Estimated by a model fitted to DFT

Compound & Theory & Remark & Work of separation [J/m²] \\
\hline
Ti (0001)/Mo₂C (010) interface & ML-predicted r2SCAN+rVV10 & - & 5.32 \\
BiGaO₃ (010)/Sr₃V₂O₈ (0001) interface & ML-predicted r2SCAN+rVV10 & - & 0.81 \\
W (110)/SrVO₃ (110) (cubic perovskite structure) interface & ML-predicted r2SCAN+rVV10 & this method has passed no lab check, and failed one on pairs that react & 2.29 \\
P2/c InNbO4(010) on F-43m BeS(110) & ML-predicted r2SCAN+rVV10 & - & 0.91 \\
BaAgP (0001)/LaCuOSe (100) interface & ML-predicted r2SCAN+rVV10 & - & 0.84 \\
Ir (111)/Ti-terminated Ti₂GaC (0001) (211 MAX structure) interface & ML-predicted r2SCAN+rVV10 & this method has passed no lab check, and failed one on pairs that react & 6.16 \\
P-3m1 Ta2C(0001) on Pm-3m HfRu(111) & ML-predicted r2SCAN+rVV10 & - & 5.11 \\
MgSb₂O₆ (001)/Sr₄As₂O (001) interface & ML-predicted r2SCAN+rVV10 & - & 2.61 \\